Rough figures, taken from calculations and perturbed at random

[approximate HSE06] monoclinic hafnium zirconate (space group Pc), Ga–H complex (Ga_{Hf}–H_{i}), an ordered alloy: pair binding energy for Fermi energy at mid-gap (energy released on pairing) = 0.43 eV
[approximate HSE06] 2H-MoS2 (space group P63/mmc), Nb on Mo's site next to a vacancy of Mo: pair binding energy for (Nb_{Mo}-v_{Mo}) (q = -1) formed from Nb_{Mo} (q = -1) + v_{Mo} (q = 0) (energy released on pairing) = -0.04 eV
[approximate HSE06] baddeleyite-type hafnium dioxide, C–Ti complex (C_{O}–Ti_{Hf}): pair binding energy for neutral defects (energy released on pairing) = 1.17 eV
[approximate HSE06] cubic Sc2O3 (space group Ia-3), Zr on Sc's site next to a vacancy of O: pair binding energy for (Zr_{Sc}-v_{O}) (q = +1) formed from Zr_{Sc} (q = +1) + v_{O} (q = 0) (energy released on pairing) = 0.43 eV
[approximate HSE06] gallium(III) arsenide, Cu–N complex (Cu_{Ga}–N_{As}): pair binding energy for (Cu_{Ga}-N_{As}) (q = -2) formed from Cu_{Ga} (q = -2) + N_{As} (q = 0) (energy released on pairing) = 0.93 eV
[approximate HSE06] h-boron nitride, Al–Mg complex (Al_{B}–Mg_{B}) (remark: Al_B–Mg_B(0) has rearranged away from the named sites): pair binding energy for neutral defects (energy released on pairing) = 0.56 eV
[approximate HSE06] low quartz (silicon dioxide), N–Zr complex (N_{O}–Zr_{Si}): pair binding energy for neutral defects (energy released on pairing) = -0.91 eV
[approximate HSE06] α-Al2O3 (space group R-3c), Si on Al's site next to interstitial H: pair binding energy for Fermi energy at the valence band edge (energy released on pairing) = -0.45 eV
[approximate HSE06] magnesia, F–H complex (F_{O}–H_{i}): pair binding energy for neutral defects (energy released on pairing) = 4.74 eV
[approximate HSE06] 4H-carborundum, C-site S neighboring Si-site vanadium: pair binding energy for (S_{C}-vanadium_{Si}) (q = +3) formed from S_{C} (q = +2) + vanadium_{Si} (q = +1) (energy released on pairing) = 0.27 eV
[approximate HSE06] beta-gallia (space group C2/m), Ca–Li complex (Ca_{Ga}–Li_{i}): pair binding energy for Fermi energy at the conduction band edge (energy released on pairing) = 0.92 eV
[approximate HSE06] alpha-quartz germanium oxide, P–H complex (P_{Ge}–H_{i}) (remark: the host may rearrange around P_Ge–H_i(0)): pair binding energy for neutral defects (energy released on pairing) = 2.25 eV
[approximate HSE06] gallium(III) nitride, Cd–vacancy complex (Cd_{Ga}–v_{N}): pair binding energy for Fermi energy at mid-gap (energy released on pairing) = 1.68 eV
[approximate HSE06] rutile stannic oxide, Al–In complex (Al_{Sn}–In_{Sn}): pair binding energy for (Al_{Sn}-In_{Sn}) (q = 0) formed from Al_{Sn} (q = 0) + In_{Sn} (q = 0) (energy released on pairing) = 0.41 eV
[approximate HSE06] rhombohedral lanthanum aluminum oxide, Si–vacancy complex (Si_{Al}–v_{O}): pair binding energy for neutral defects (energy released on pairing) = 0.52 eV
[approximate HSE06] cubic diamond (carbon), vacancy–H complex (v_{C}–H_{i}): pair binding energy for (v_{C}-H_{i}) (q = +1) formed from v_{C} (q = 0) + H_{i} (q = +1) (energy released on pairing) = 5.52 eV